Estimates, from a fitted model

Columns: ML-estimated lattice constant a [Å]; ML-estimated melting point [K]
Eu0.75P0.25Pd2Sb2 (P4/nmm) = 5.21, 1300
quadruple perovskite YCu3Cr4O12 = 7.4, 1700
La2Li0.38Cu0.62O4 (I4/mmm) = 4.00, 1900
double perovskite Sr2CuIrO6 = 5.42, 1500
Sr2ScO3MnP (P4/nmm) = 3.99, 1900
GdHg5Rh (P4/mmm) = 5.71, 990
Cd5Ga2Se8 (F-43m) = 6.5, 1300
Ca5MnSn3 (P63/mcm) = 9.1, 1400
Mn3MoO6 (R3) = 6.6, 1500
Ca0.2Na0.8Fe2As2 (I4/mmm) = 3.86, 1300
Zr0.97P0.03As1.4Se0.5 (P4/nmm) = 3.78, 1700
PrSm2S2 (I4/mmm) = 4.38, 2000
BaBe2Ge2 (P4/nmm) = 4.22, 1500
Ni2GeN (P63/mmc) = 3.50, 1200
YbRh2Tl (I4/mmm) = 4.72, 1600
Nb0.67Cr2.33 (Fd-3m) = 6.7, 2000
YNi0.65Co3.35Si (P6/mmm) = 5.08, 1600
Na0.56Ca0.44Cu3Ru4O12 (Im-3) = 7.4, 1500
GeH6K2 (Fm-3m) = 8.5, 610
LaMnPS (P4/nmm) = 4.19, 1700
BaCaSi (P63/mmc) = 5.47, 1400
Ho2BN2 (I4/mmm) = 3.74, 2300
Pb2Se0.95S1.05 (Fm-3m) = 5.88, 1300
MoS0.69Se1.31 (P63/mmc) = 3.22, 1500